ordered Hf0.5Ti0.5O2 (No. 18) was studied in ML-DFT-r2SCAN, where its electronic permittivity by r2SCAN equals 5.6.